Task: estimate the ML-r2SCANh result for BaGeP2 (space group I-42d).
Answer: electronic permittivity 9

Task: estimate the ML-r2SCAN result for Ba2WO2N2 (space group P21/c).
Answer: electronic permittivity 4.4

Task: estimate the ML-r2SCAN and r2SCAN+rVV10 result for CsAlCl4 (space group I41/a).
Answer: electronic permittivity 2.4

Q: What does ML-HSE06 give for bismuth arsenate (BiAsO4) (space group P6422)?
A: The electronic permittivity is 3.8.

Task: estimate the ML-HSE06 result for RaMn2S4(S2)2 (space group Fddd).
Answer: electronic permittivity 7.3

Task: estimate the ML-HSE06, on the structure from r2SCAN+U result for Sr4NiO5 (space group C2/m).
Answer: electronic permittivity in HSE06 3.7

Q: What does ML-HSE06 give for Ti2VO2(PO4)2 (space group P21/c)?
A: The electronic permittivity is 4.2.

Task: estimate the ML-HSE06 result for FrAs2S4 (space group P-1).
Answer: electronic permittivity 5.5

Task: estimate the ML-r2SCAN result for Sr2WO5 (space group I4mm).
Answer: electronic permittivity 3.3

Q: What does ML-r2SCAN give for zinc hexafluorogermanate (ZnGeF6) (space group Cmcm)?
A: The electronic permittivity by r2SCAN is 2.2.

Task: estimate the ML-r2SCAN result for Be2Ga2Se5 (space group P-3m1).
Answer: electronic permittivity by r2SCAN 6.5

Q: What does ML-r2SCAN and r2SCAN+rVV10 give for BaGa2Te2Se2 (space group P-1)?
A: The electronic permittivity is 6.5.

Task: estimate the ML-r2SCAN result for SrRu2O6 (space group P-31m).
Answer: electronic permittivity by r2SCAN 7.2

Q: What does ML-r2SCAN give for Ba3TiNb4O15 (space group Pc)?
A: The electronic permittivity by r2SCAN is 5.1.

Q: What does ML-HSE06 give for In3YN4 (space group Pm)?
A: The electronic permittivity is 6.4.

Q: What does ML-r2SCAN give for Li3AgBrCl3 (space group P63mc)?
A: The electronic permittivity is 2.7.